Estimated by a model fitted to DFT

| Formula | Theory | Remark | Result |
|---|---|---|---|
| Ag(111)/ThP(100) stack | ML-r2SCAN+rVV10 | - | interface separation energy 1.57 J/m^2 |
| Nb3Au(100)/Y3Ge4(001) stack | ML-r2SCAN+rVV10 | - | interface separation energy 3.28 J/m^2 |
| AgMg(110)–AlN(11−20) (wurtzite structure) interface | ML-r2SCAN+rVV10 | this method failed its lab check | work of interfacial separation per unit area 1.28 J/m^2 |
| WC(10-10)/CaCl2(110) stack | ML-r2SCAN+rVV10 | this method failed a lab check: work of separation | interface separation energy 0.28 J/m^2 |
| ScAl3(110)/ThNiSn(110) stack | ML-r2SCAN+rVV10 | this method failed a lab check: work of separation | interface separation energy 1.96 J/m^2 |
| YB6(110)/ZrGe2(021) stack | ML-r2SCAN+rVV10 | - | interface separation energy 2.1 J/m^2 |
| P-3m1 Ti2O(0001) on P63mc MoN(11-20) | ML-r2SCAN+rVV10 | - | interface separation energy 5.93 J/m^2 |
| F-43m BeS(110) on F-43m LiAlSi(110) | ML-r2SCAN+rVV10 | - | interface separation energy 0.38 J/m^2 |
| XeF4(10-2)/KNbO3(010) stack | ML-r2SCAN+rVV10 | - | interface separation energy 1.55 J/m^2 |
| Fddd TiSi2(010) on P-3m1 CaCd2Sb2(10-11) | ML-r2SCAN+rVV10 | this method failed a lab check: work of separation | interface separation energy 1.19 J/m^2 |
| BaMoO4(112)/MgTe(11-20) stack | ML-r2SCAN+rVV10 | - | interface separation energy 0.72 J/m^2 |
| Al(111)–Y2SiO5(−111) (X2 oxyorthosilicate structure) interface | ML-r2SCAN+rVV10 | this method failed a lab check: a work of adhesion's change between two substrates | work of interfacial separation per unit area 1.15 J/m^2 |
| SrO(100)/Na3OCl(100) stack | ML-r2SCAN+rVV10 | - | interface separation energy 0.58 J/m^2 |
| I4/mcm Ta5Si3(110) on F-43m AlSb(110) | ML-r2SCAN+rVV10 | this method failed a lab check: work of separation | interface separation energy 2.4 J/m^2 |
| TaN(10-10) (P-6m2)/BaSb2O6(11-20) stack | ML-r2SCAN+rVV10 | this method failed a lab check: work of separation | interface separation energy 1.79 J/m^2 |
| Ag(111)/IrO2(100) stack | ML-r2SCAN+rVV10 | - | interface separation energy 1.53 J/m^2 |
| rhombohedral Ga2O3(0001)/CaI2(0001) stack | ML-r2SCAN+rVV10 | - | interface separation energy 0.29 J/m^2 |
| Nb(100)/InGaAs2(112) [zincblende (110)] stack | ML-r2SCAN+rVV10 | this method failed a lab check: work of separation | interface separation energy 3.13 J/m^2 |
| Pt(001)–GeO2(0001) (quartz structure) interface | ML-r2SCAN+rVV10 | this method failed a lab check: a work of adhesion's change between two substrates | work of interfacial separation per unit area 0.44 J/m^2 |
| NbIr(100)/ZnF2(100) stack | ML-r2SCAN+rVV10 | this method failed a lab check: work of separation | interface separation energy 2.23 J/m^2 |
| Pm-3m SmRh(100) on P4/nmm TaMoN(001) | ML-r2SCAN+rVV10 | - | interface separation energy 2.76 J/m^2 |
| Ti2C(111)/V3B2(110) stack | ML-r2SCAN+rVV10 | - | interface separation energy 5.68 J/m^2 |
| LaNi2(100)/HfB12(100) stack | ML-r2SCAN+rVV10 | - | interface separation energy 4.29 J/m^2 |
| Be(0001) on ScB2(10−11) (aluminium diboride structure) | ML-r2SCAN+rVV10 | this method has passed no lab check, and failed one on pairs that react | work of interfacial separation per unit area 2.62 J/m^2 |
| R32 Ni3S2(10-11) on P63/mmc InGaO3(0001) | ML-r2SCAN+rVV10 | this method failed a lab check: work of separation | interface separation energy 0.65 J/m^2 |
| P63/mmc Co(0001) on P-421m BaSe3(101) | ML-r2SCAN+rVV10 | this method failed a lab check: work of separation | interface separation energy 1.85 J/m^2 |
| Pnma PtSi(100) on Pm-3m AuZn(100) | ML-r2SCAN+rVV10 | - | interface separation energy 2.76 J/m^2 |
| MgAg(111)/V3B2(110) stack | ML-r2SCAN+rVV10 | - | interface separation energy 2.93 J/m^2 |
| PtCoO2(0001)/K2Se(111) stack | ML-r2SCAN+rVV10 | this method failed a lab check: work of separation | interface separation energy 1.23 J/m^2 |
| Fm-3m Pd(110) on Cmc21 MoP2(111) | ML-r2SCAN+rVV10 | - | interface separation energy 3.65 J/m^2 |
| P63/mmc Ti3Al(10-10) on Cmc21 Mg2PN3(100) | ML-r2SCAN+rVV10 | this method failed a lab check: work of separation | interface separation energy 2 J/m^2 |
| Ag2F(01-11)/PdCoO2(0001) stack | ML-r2SCAN+rVV10 | - | interface separation energy 2.57 J/m^2 |